Machine-learning estimates, not calculations

Crystal, Functional, Remark, Work of separation [J/m²]
I-43m Pd16S7(110) on Pnma TiSi(110), ML-estimated r²SCAN+rVV10, -, 3.33
cubic MgPd(100)/bcc W(111), ML-estimated r²SCAN+rVV10, -, 4.04
CoAl(110) on GeO2(101) (rutile structure), ML-estimated r²SCAN+rVV10, this method failed a lab check: a work of adhesion's change between two substrates, 2.29
zinc-blende BeTe(110)/tetragonal MgSiAs₂(101), ML-estimated r²SCAN+rVV10, -, 0.67
tetragonal NbAs(001)/cubic Ba₂MgWO₆(100), ML-estimated r²SCAN+rVV10, this method failed a lab check: work of separation, 2.13
P63/mmc TaS2(0001) on P4/mmm FePt(001), ML-estimated r²SCAN+rVV10, -, 2.34
P6/mmm AlB2(10-12) on I4/m Ga2Te5(121), ML-estimated r²SCAN+rVV10, this method failed a lab check: work of separation, 1.06
P21/m MoTe2(001) on Cmcm CrB(111), ML-estimated r²SCAN+rVV10, -, 1.05
tetragonal ZrS(001)/rhombohedral InF₃(10-14), ML-estimated r²SCAN+rVV10, this method failed a lab check: work of separation, 1.46
TiSi₂(010) [Cmcm]/tetragonal Mo₅Si₃(100), ML-estimated r²SCAN+rVV10, -, 5.09
hexagonal AlB₂(10-12)/chalcopyrite AgGaTe₂(110), ML-estimated r²SCAN+rVV10, this method failed a lab check: work of separation, 0.97
ferroelectric orthorhombic HfO₂(100)/orthorhombic Ba₂ZnSb₂(010), ML-estimated r²SCAN+rVV10, -, 0.9